* Ca3As2 (Pmn21): ML-r2SCAN+rVV10 mean lattice thermal conductivity with one isotope of each element at 300 K by the Boltzmann equation in r2SCAN 1.73 W/(m K)
* In0.3125Ga0.6875Sb/Hg0.0625Cd0.9375S on InAs(110): ML-HSE06 with spin–orbit coupling (remark: this method failed a lab check) hole barrier from the first layer into the second 1.92 eV